Properties predicted by machine learning for possibly hypothetical materials (not calculations):

[ML-r2SCAN] yttrium fluoride (space group R-3c, No. 167): estimated band gap = 7.71 eV
[ML-r²SCAN with HSE06 band edges] Ga2AsSb(001)–Ti3Ga interface (remark: this method failed a lab check): electron barrier = 0.07 eV
[ML-r²SCAN+rVV10 with HSE06 band edges] MgTiO3(10−14) with a CuPd(110) overlayer: electron barrier = 1.49 eV
[ML-PBEsol with spin–orbit coupling] Zr2Al (space group I4/mcm, No. 140): phonon-limited resistivity at 300 K = 52 μΩ cm